## triclinic potassium strontium beryllium bromide (KSrBeBr5) in No. 1
ML-hybrid DFT (HSE06) results
estimated band gap Eg: 5.7 eV

## triclinic OSe3Te in No. 1
ML-hybrid DFT (HSE06) results
estimated band gap Eg: 1.8 eV

## tetragonal beryllium cadmium cobalt telluride (Be11Cd4CoTe16) in No. 121
ML-HSEsol results
estimated band gap Eg: 2.2 eV

## PaOSeI in R3m
ML-hybrid DFT (HSE06) results
estimated band gap Eg: 1.5 eV

## tetragonal silver nickel vanadium sulfide (AgNi2VS4) in No. 111
ML-hybrid DFT (HSE06) results
estimated band gap Eg: 1.4 eV

## Hf3TiAl2Mo12 in C2/m
ML-hybrid DFT (HSE06) results
estimated band gap Eg: 0.0 eV

## tetragonal strontium magnesium chloride (SrMgCl4) in No. 88
ML-hybrid DFT (HSE06) results
estimated band gap Eg: 6.8 eV

## orthorhombic ordered CuSe0.25Te0.75 in No. 31
ML-hybrid DFT (HSE06) results
estimated band gap Eg: 0.0 eV